Values estimated by a neural network for possibly hypothetical materials.

We ran ML-r²SCAN on CrRu5 in Cm and found that its plasma frequency is 4.85 eV. When the (10-11) surface of WMn3C2 in P-6m2 is calculated with ML-r²SCAN, the surface energy is 2.35 J/m².